Note: every value here is a machine-learned estimate of the named method's result; none was calculated or measured. Some random noise has been added.

Q: What is the ML-estimated HSE06 hybrid DFT binding energy (positive if they attract) (between neutral defects) for F on O's site next to Sb on O's site in MgO (Fm-3m)? A: 5.0 eV.
The predicted interface segregation energy (referenced to the dopant inside the semiconductor, negative if the best interface site attracts it) for a substitutional Bi atom at an interface site in the Ru (hcp)/SiGe (110) stack (remark: an idealized interface), using ML-estimated r2SCAN meta-GGA, is -1.08 eV.
The ML-estimated HSE06 hybrid DFT functional places the binding energy Eb (isolated defects minus complex) for neutral pair from neutral constituents for La_B–Cr_i in h-BN (P63/mmc) at 1.8 eV.
Q: What is the ML-estimated r2SCAN meta-GGA interface segregation energy for an extra O atom between lattice sites at the interface between Pt3Sn and Si (100) (remark: an idealized interface)? A: -1.1 eV.
With the ML-estimated HSE06 hybrid DFT functional, the interstitial binding energy (relative to the existing neutral cluster and a distant neutral interstitial, positive if bound) for interstitial Li trapped by the Se4V complex in diamond cubic Si (Fd-3m) works out to about 1.24 eV.
Within the ML-estimated HSE06 hybrid DFT approximation, the binding energy (positive if they attract) (between neutral defects) for Hf on Ti's site next to interstitial S in tetragonal SrTiO3 (I4/mcm) takes the value about 0.4 eV.
In ML-estimated HSE06 hybrid DFT, the binding energy (positive if they attract) (between neutral defects) associated with the complex formed by Zn at the Ca position and interstitial B in calcium fluoride (Fm3̄m, no. 225) is 3.14 eV.
Note that the ML-estimated HSE06 hybrid DFT pair binding energy (> 0 is attractive) for neutral defects for Ge(La)–As(La) in hexagonal lanthanum oxide (P-3m1) is about 1.1 eV.
Within ML-estimated r2SCAN meta-GGA, the segregation energy per dopant atom for interstitial vanadium at the interface between Ir and SiGe (110) (remark: an idealized interface) comes to -2.3 eV.
As for a single H interstitial at the interface of ReSi on Si (111) (remark: an idealized interface), the dopant segregation energy (positive if the dopant prefers the semiconductor interior to every interface site) with ML-estimated r2SCAN meta-GGA comes out at about -1.3 eV.
